These calculated values have been blurred a little, so none is exact.

The entry for Br in the Mo matrix (T = 850 K) records the approximate r2SCAN meta-GGA GB segregation energy at the energetically preferred site as -2.66 eV.
Approximate HSE06 hybrid DFT predicts the binding energy for neutral defects (> 0 is attractive) for the (Si_{N}–C_{N}) defect complex in β-trisilicon tetranitride to be 4.0 eV.
At the approximate HSE06 hybrid DFT level, the binding energy for neutral defects (> 0 is attractive) for the (V_{Hf}–Nb_{Hf}) defect complex in m-hafnium(IV) oxide (remark: the host may rearrange around Nb_Hf–v_Hf(0); Nb_Hf–v_Hf can rearrange into a lower defect; the host may rearrange around v_Hf(0)) is about 1.9 eV.
Approximate r2SCAN meta-GGA upper-bound migration barrier for 2D percolation within the (1 0 0) plane for Ta_{i} diffusion in orthorhombic disilicon dinitride oxide (No. 36, 2+ charge state, unpaired electrons: 3): 4.11 eV.
The approximate r2SCAN+rVV10 with HSE06 band edges ΦBn for Fe(110) on top of Si3N4(0001) (β-silicon nitride type) is about 3.99 eV.
For GaP0.5625Sb0.4375/In0.3125Al0.6875As on In0.3125Al0.6875As(001), the conduction-band edge of In0.3125Al0.6875As above that of GaP0.5625Sb0.4375 expected from approximate HSE06 + spin-orbit coupling is 0.2 eV.
The short answer is that the approximate r2SCAN with HSE06 band edges ΦBp for HfGa2 on Si(001) (remark: this method failed its lab check) is 1.2 eV.
For a system consisting of V_{O}-mediated N_{O} diffusion in tetragonal tin(II) oxide (No. 129, 1- charge state) (remark: In r2SCAN, at the highest saddle, a mostly filled level lies 0.15 eV above the host's conduction edge, so with that method's gap the defect may not hold this charge there), the approximate r2SCAN meta-GGA energy barrier for migration within the (0 0 1) plane is about 2.0 eV.
In the approximate HSE06 + spin-orbit coupling description of the InSb/CdSe1−xTex (x = 0.6875) heterojunction, pseudomorphic on InSb(110) (remark: this method failed a lab check: barrier for electrons), the conduction-band edge of CdSe0.3125Te0.6875 above that of InSb is 0.03 eV.
We report the approximate r2SCAN meta-GGA Em along [0 0 1] for Br_{i} diffusion in α-quartz silicon(IV) oxide (No. 154, 1+ charge state) as about 0.57 eV.
Approximate r2SCAN meta-GGA GB segregation energy at the energetically preferred site for Sb in Au at 600 K: -0.4 eV.
Here the valence-band edge of GaSb above that of Cd0.625Mg0.375Se0.8125Te0.1875 for GaSb/Cd0.625Mg0.375Se0.8125Te0.1875 on GaSb(110) is given by approximate HSE06 + spin-orbit coupling as 1.36 eV.
In the approximate HSE06 hybrid DFT description of interstitial oxygen at the interface of Si0.75Ge0.25 grown on (001)-oriented silicon (at a coverage of 1.69 × 10¹⁴ atoms cm⁻²) (remark: the alloy is an ordered stand-in; a nearly equal site gives another shift), the energy change on moving the impurity from bulk silicon to the interface is -0.07 eV.
We report the approximate r2SCAN meta-GGA upper-bound migration barrier for 2D percolation within the (1 0 0) plane for Zr migration by the interstitial mechanism in Al2O3 (C2/m, θ-phase, charge +4) (remark: r2SCAN's barrier changed by +0.51 eV from the smaller supercell to the larger, so it may not be converged in the cell's size; In r2SCAN a form with the displaced host atom further from the guest, or the host further rearranged, lies up to 0.3 eV below the lowest compact form) as about 3.44 eV.
Here the conduction-band edge of CuNbO3 above that of ErAuSn for C2/m CuNbO3(110) on F-43m ErAuSn(100) (remark: 4f levels left out) is given by approximate r2SCAN+rVV10 with HSE06 band edges as -0.35 eV.
